{"formula": "Ta host with Bi solute at T = 450 K", "xc": "ML-r2SCAN", "free energy of segregation to grain boundaries [eV]": -0.76}
{"formula": "Cu host with As solute at T = 800 K", "xc": "ML-r2SCAN", "free energy of segregation to grain boundaries [eV]": -0.58}
{"formula": "W host with Ga solute at T = 550 K", "xc": "ML-r2SCAN", "free energy of segregation to grain boundaries [eV]": -1.01}
{"formula": "Cu host with Au solute at T = 400 K", "xc": "ML-r2SCAN", "free energy of segregation to grain boundaries [eV]": -0.34}
{"formula": "B in hcp Co at 600 K", "xc": "ML-r2SCAN", "free energy of segregation to grain boundaries [eV]": -1.31}
{"formula": "Co host with Zr solute at T = 400 K", "xc": "ML-r2SCAN", "free energy of segregation to grain boundaries [eV]": -1.00}
{"formula": "Rh host with Be solute at T = 900 K", "xc": "ML-r2SCAN", "free energy of segregation to grain boundaries [eV]": -0.58}
{"formula": "Cr in Ag at 900 K", "xc": "ML-r2SCAN", "free energy of segregation to grain boundaries [eV]": -0.03}